Surrogate-model predictions

surrogate r2SCAN+rVV10 predicts that P6₃mc CdSe(112̄0) on Fm3̄m NdN(100) has an ideal work of separation of 0.72 J/m². surrogate r2SCAN+rVV10 predicts that the Zr(0001)–NiGe(111) (MnP structure) interface (remark: this method has passed no lab check, and failed one on pairs that react) has an ideal work of separation of 3.71 J/m².